Surrogate-model predictions

Calculations on MoSi2 (110) covered by Ru (0001) with ML-r2SCAN+rVV10 yield a work of separation of 5.1 J m⁻².

With ML-r2SCAN+rVV10, we obtain for tetragonal YSi2 (103) covered by NdCd (100) a work of separation of 2.3 J m⁻².

Calculations on TaP (001) covered by Na (100) with ML-r2SCAN+rVV10 yield a work of separation of 1.4 J m⁻².

With ML-r2SCAN+rVV10, we obtain for Mg2Sn (111) covered by Sc3InN (111) (remark: this method failed a lab check: work of separation) a work of separation of 1.3 J m⁻².

With ML-r2SCAN+rVV10, we obtain for SrPd5 (10-10) covered by NbB2 (0001) a work of separation of 4.8 J m⁻².

Calculations on Cmcm YGe(111) on P-421c Pd4S(110) with ML-r2SCAN+rVV10 yield a work of separation of 3.3 J m⁻².

Calculations on TmMg (100) covered by Th (100) with ML-r2SCAN+rVV10 yield a work of separation of 2.1 J m⁻².

With ML-r2SCAN+rVV10, we obtain for Sr2Nb2O7 (010) covered by AlInAs2 (112) [zincblende (110)] a work of separation of 0.9 J m⁻².

With ML-r2SCAN+rVV10, we obtain for TiSe (10-10) covered by TaAs (103) a work of separation of 0.8 J m⁻².

With ML-r2SCAN+rVV10, we obtain for F-43m SiC(100) on F-43m ScPdSb(110) a work of separation of 3.5 J m⁻².

With ML-r2SCAN+rVV10, we obtain for P6/mmm BaAg5(10-10) on I4/mcm TiSb2(110) a work of separation of 1.8 J m⁻².

With ML-r2SCAN+rVV10, we obtain for Pb2O3 (10-1) covered by SrNbO3 (010) (remark: this method failed a lab check: work of separation) a work of separation of 3.2 J m⁻².

Calculations on BiCuS2 (001) covered by LiF (100) with ML-r2SCAN+rVV10 yield a work of separation of 0.2 J m⁻².

Calculations on AgLaOS (001) covered by Ir2Si (001) with ML-r2SCAN+rVV10 (remark: this method failed a lab check: work of separation) yield a work of separation of 1.9 J m⁻².

With ML-r2SCAN+rVV10, we obtain for Pm-3m RuAl(100) on Pnma CoB(001) a work of separation of 5.3 J m⁻².

With ML-r2SCAN+rVV10, we obtain for Gd2BiO2 (101) covered by PdHg (110) a work of separation of 1.1 J m⁻².

Calculations on Pbca HfO2(001) on Fm-3m LiF(100) with ML-r2SCAN+rVV10 yield a work of separation of 0.8 J m⁻².

Calculations on LiZn (100) covered by ZrRh3 (100) with ML-r2SCAN+rVV10 yield a work of separation of 3.3 J m⁻².

Calculations on Ti2N (110) (anti-rutile type) covered by Ni (001) with ML-r2SCAN+rVV10 (remark: this method has passed no lab check, and failed one on pairs that react) yield a work of separation of 4.2 J m⁻².

With ML-r2SCAN+rVV10, we obtain for Pd3Sn (111) covered by SrAg5 (0001) a work of separation of 2.4 J m⁻².

With ML-r2SCAN+rVV10, we obtain for InF3 (10-14) covered by cubic ZnS (100) a work of separation of 1.7 J m⁻².

With ML-r2SCAN+rVV10, we obtain for P63/mmc Ru(0001) on I4/mmm Sr4P2O(101) (remark: this method failed a lab check: work of separation) a work of separation of 2.1 J m⁻².

Calculations on ZrS2 (0001) covered by FePd (001) with ML-r2SCAN+rVV10 (remark: this method failed a lab check: work of separation) yield a work of separation of 2.4 J m⁻².

Calculations on Nb3B4 (001) covered by Ir (110) with ML-r2SCAN+rVV10 yield a work of separation of 5.5 J m⁻².

Calculations on Li2SiO3 (100) (lithium metasilicate type) covered by Al3Sc (111) with ML-r2SCAN+rVV10 (remark: this method failed a lab check: a work of adhesion's change between two substrates) yield a work of separation of 0.7 J m⁻².

With ML-r2SCAN+rVV10, we obtain for ZrC (100) covered by TmIn3 (111) a work of separation of 1.8 J m⁻².

Calculations on Fm-3m Co2MnSi(110) on I4/mmm TiAl3(001) with ML-r2SCAN+rVV10 yield a work of separation of 4.1 J m⁻².

Calculations on PbBr2 (001) covered by TaN (10-11) (P-62m) with ML-r2SCAN+rVV10 (remark: this method failed a lab check: work of separation) yield a work of separation of 1 J m⁻².

Calculations on CuAu (001) covered by Mo (100) with ML-r2SCAN+rVV10 yield a work of separation of 4.3 J m⁻².

With ML-r2SCAN+rVV10, we obtain for ScRh3 (100) covered by ZrMo2 (111) a work of separation of 5.6 J m⁻².

With ML-r2SCAN+rVV10, we obtain for Pm-3m YPt3(110) on I41/amd Sn(110) a work of separation of 3.4 J m⁻².

With ML-r2SCAN+rVV10, we obtain for GeS (100) covered by NdS (100) (remark: this method failed a lab check: work of separation) a work of separation of 0.9 J m⁻².